Surrogate-model predictions

fcc lead(100) on monoclinic magnesium metavanadate (001); ML-r2SCAN+rVV10 (remark: this method failed a lab check: work of separation); work of separation per unit area 0.33 J m-2
Mg(0001) on S-ended Ti2SC(0001) (211 MAX structure); ML-r2SCAN+rVV10 (remark: this method has passed no lab check, and failed one on pairs that react); interface separation energy 1.86 J m-2
γ′-Cu₃Al(001) on cubic LaPb₃(110); ML-r2SCAN+rVV10; work of separation per unit area 1.82 J m-2
interface between rhodium(001) and Ta-ended ditantalum nitride (0001); ML-r2SCAN+rVV10 (remark: this method has passed no lab check, and failed one on pairs that react); interface separation energy 7.03 J m-2
Pm-3m PdCu3(110) on Fm-3m ScB12(110); ML-r2SCAN+rVV10; work of separation per unit area 3.8 J m-2
bcc molybdenum(100) on defect chalcopyrite zinc indium telluride (100); ML-r2SCAN+rVV10 (remark: this method failed a lab check: work of separation); work of separation per unit area 2.03 J m-2
AlB2-type ThNi₂(101̄0) on orthorhombic strontium bismuth tantalate (100); ML-r2SCAN+rVV10 (remark: this method failed a lab check: work of separation); work of separation per unit area 3.22 J m-2
Fm-3m PtIn2(111) on I4/mmm NbGa3(101); ML-r2SCAN+rVV10; work of separation per unit area 2.07 J m-2
cubic zinc gallate (100) on orthorhombic calcium chloride (010); ML-r2SCAN+rVV10; work of separation per unit area 1.26 J m-2
hexagonal scandium oxysulfide (0001) on rhombohedral NaInSe₂(011̄2); ML-r2SCAN+rVV10; work of separation per unit area 0.22 J m-2
orthorhombic FeAl₃Si₂(100) on orthorhombic SrN₆(001); ML-r2SCAN+rVV10 (remark: this method failed a lab check: work of separation); work of separation per unit area 0.63 J m-2
trigonal Ni₂In₃(101̄0) on monoclinic Ta₂Te₃(201̄); ML-r2SCAN+rVV10; work of separation per unit area 1 J m-2
tetragonal zirconium monosulfide (001) on monoclinic scandium niobate (110); ML-r2SCAN+rVV10 (remark: this method failed a lab check: work of separation); work of separation per unit area 0.66 J m-2
Pnma PtSi(100) on R-3m CaCN2(11-20); ML-r2SCAN+rVV10 (remark: this method failed a lab check: work of separation); work of separation per unit area 1.39 J m-2
loellingite iron diarsenide (101) on tetragonal barium orthostannate (001); ML-r2SCAN+rVV10; work of separation per unit area 0.74 J m-2
interface between CuAu(101) and N-ended Ti₃AlN(111); ML-r2SCAN+rVV10 (remark: this method has passed no lab check, and failed one on pairs that react); interface separation energy 2.44 J m-2
interface between silver(001) and rutile-structured titanium dioxide (110); ML-r2SCAN+rVV10 (remark: this method failed a lab check: a work of adhesion's change between two substrates); interface separation energy 1.07 J m-2
cubic calcium(100) on tetragonal NaMgAs(101); ML-r2SCAN+rVV10 (remark: this method failed a lab check: work of separation); work of separation per unit area 0.78 J m-2
cubic niobium carbide (100) on orthorhombic Nb₅B₆(010); ML-r2SCAN+rVV10; work of separation per unit area 5.68 J m-2
cubic BaNbO₃(100) on palmierite-type barium orthovanadate (0001); ML-r2SCAN+rVV10 (remark: this method failed a lab check: work of separation); work of separation per unit area 1 J m-2
hexagonal Nb₃S₄(112̄0) on tetragonal tantalum arsenide (001); ML-r2SCAN+rVV10; work of separation per unit area 2.46 J m-2
cubic YZn(110) on hexagonal pentatitanium trisilicide (101̄0); ML-r2SCAN+rVV10; work of separation per unit area 3.07 J m-2
Cmcm YGe3(010) on Fdd2 Y3Ge5(001); ML-r2SCAN+rVV10; work of separation per unit area 2.02 J m-2
interface between ruthenium aluminide (110) and osmium diboride (210); ML-r2SCAN+rVV10 (remark: this method has passed no lab check, and failed one on pairs that react); interface separation energy 3.79 J m-2
L10 platinum manganese (001) on body-centered tetragonal indium(110); ML-r2SCAN+rVV10; work of separation per unit area 2.62 J m-2
cubic Pd₁₃Te₃(111) on antifluorite sodium telluride (111); ML-r2SCAN+rVV10 (remark: this method failed a lab check: work of separation); work of separation per unit area 1.09 J m-2
Fm-3m K2SiF6(110) on Fm-3m SrF2(110); ML-r2SCAN+rVV10; work of separation per unit area 0.46 J m-2
bcc molybdenum(100) on rhombohedral boron subarsenide (101̄1); ML-r2SCAN+rVV10 (remark: this method failed a lab check: work of separation); work of separation per unit area 3.96 J m-2
bcc tungsten(111) on cubic TbHg(111); ML-r2SCAN+rVV10; work of separation per unit area 3.55 J m-2
hexagonal Pt₂Ge(101̄1) on tetragonal niobium arsenide (001); ML-r2SCAN+rVV10; work of separation per unit area 3.96 J m-2
CuAu(101) on CaTiO3(100) (orthorhombic perovskite structure); ML-r2SCAN+rVV10 (remark: this method failed a lab check: a work of adhesion's change between two substrates); interface separation energy 0.72 J m-2
hexagonal Ta₄AlC₃(0001) on hexagonal titanium(0001); ML-r2SCAN+rVV10; work of separation per unit area 4.92 J m-2